Machine-learning estimates, not calculations

According to estimated HSE06, a pair made of a Ga-for-O substitution and a Mn-for-Zr substitution (Ga_O–Mn_Zr) in m-ZrO₂ (remark: shallow levels aren't counted) has a transition level above valence band (+5/+4) of 0.51 eV.

According to ML-predicted HSE06, W on Hf's site next to Zr on Hf's site in HfO2 (Pca21) (remark: shallow levels aren't counted) has a transition level above valence band (0/-1) of 4.83 eV.